Estimated by a model fitted to DFT

Within ML-estimated r2SCAN+rVV10, β-Co(110) on a tetragonal V3B2(201) substrate is found to have a work of separation of 4.71 J/m².
Within ML-estimated r2SCAN+rVV10, cubic V3Sn(110) on a rhombohedral Pt3Te4(0001) substrate is found to have a work of separation of 2.97 J/m².
Within ML-estimated r2SCAN+rVV10, P21/c MoO2(010) on R-3 La4Ti3O12(0001) (remark: this method failed a lab check: work of separation) is found to have a work of separation of 1.11 J/m².
Within ML-estimated r2SCAN+rVV10, orthorhombic Ru5Si3(010) on a hexagonal Hf(10-10) substrate is found to have a work of separation of 4.89 J/m².
Within ML-estimated r2SCAN+rVV10, hexagonal close-packed Os(10-10) on a cubic LaS(100) substrate is found to have a work of separation of 3.1 J/m².
hexagonal Zn(10-10) on a cubic YIr2(110) substrate was studied in ML-estimated r2SCAN+rVV10, where its work of separation equals 3.43 J/m².
Within ML-estimated r2SCAN+rVV10, rhombohedral Ni3S2(10-11) on a tetragonal Zr5Te4(100) substrate is found to have a work of separation of 0.61 J/m².
hexagonal TlInS2(0001) on a tetragonal ZnF2(100) substrate was studied in ML-estimated r2SCAN+rVV10, where its work of separation equals 0.27 J/m².
body-centered cubic Ta(100) on a cubic SnTe(110) substrate was studied in ML-estimated r2SCAN+rVV10 (remark: this method failed a lab check: work of separation), where its work of separation equals 2.32 J/m².
cubic YB6(110) on a hexagonal Cr2AlC(10-10) substrate was studied in ML-estimated r2SCAN+rVV10, where its work of separation equals 2.35 J/m².
Within ML-estimated r2SCAN+rVV10, hexagonal MnBi(10-10) on a hexagonal Na3As(0001) substrate (remark: this method failed a lab check: work of separation) is found to have a work of separation of 0.52 J/m².
Within ML-estimated r2SCAN+rVV10, cubic FeRh(110) on an orthorhombic ScAlO3(100) substrate (remark: this method failed a lab check: work of separation) is found to have a work of separation of 1.85 J/m².